Values estimated by a neural network for materials that may not exist

Crystal, Functional, Remark, Valence band offset (first layer relative to the second layer) [eV]
"InAs/Zn0.1875Mg0.8125S0.3125Se0.6875 heterojunction, (001) orientation, at the in-plane lattice constant of Si0.875Ge0.125", ML-HSE06 + SOC, this method failed a lab check, 2.0
"In0.25Al0.125Ga0.625As/GaAs heterojunction, (001) orientation, at the in-plane lattice constant of InP", ML-HSE06 + SOC, this method failed a lab check, -0.2
InAs0.3125P0.6875/Al0.625Ga0.375Sb on InAs(110), ML-HSE06 + SOC, this method failed a lab check, -0.6
GaP/GaAs0.3125P0.6875 on GaAs(001), ML-HSE06 + SOC, this method failed a lab check, -0.1
"Si1−xGex (x = 0.28125)/Si1−xSnx (x = 0.125) heterojunction, (001) orientation, at the in-plane lattice constant of Si", ML-HSE06 + SOC, this method failed a lab check, -0.2
"InxAl1−xAs (x = 0.6875)/InAs heterojunction, (001) orientation, at the in-plane lattice constant of InP", ML-HSE06 + SOC, this method failed a lab check, -0.3
"In0.25Ga0.75As0.25Sb0.75/AlxGa1−xSb (x = 0.75) heterojunction, (110) orientation, at the in-plane lattice constant of GaAs", ML-HSE06 + SOC, this method failed a lab check, 0.2
"In0.5Al0.5As0.8125Sb0.1875/InxAl1−xAs (x = 0.4375) heterojunction, (110) orientation, at the in-plane lattice constant of InP", ML-HSE06 + SOC, this method failed a lab check, 0.3
"AlAs1−xSbx (x = 0.125)/Al0.5Ga0.5As0.4375P0.5625 heterojunction, (001) orientation, at the in-plane lattice constant of In0.125Al0.875As", ML-HSE06 + SOC, this method failed a lab check, 0.1
"In0.375Ga0.625As0.5625Sb0.4375/AlAs0.3125P0.0625Sb0.625 heterojunction, (001) orientation, at the in-plane lattice constant of InP", ML-HSE06 + SOC, this method failed a lab check, 0.4
"In0.1875Ga0.8125As0.3125Sb0.6875/InxAl1−xAs (x = 0.25) heterojunction, (110) orientation, at the in-plane lattice constant of Ge", ML-HSE06 + SOC, this method failed a lab check, 1.3
"In0.6875Ga0.3125As0.875P0.125/GaAs1−xSbx (x = 0.5) heterojunction, (001) orientation, at the in-plane lattice constant of GaAs", ML-HSE06 + SOC, this method failed a lab check, -0.4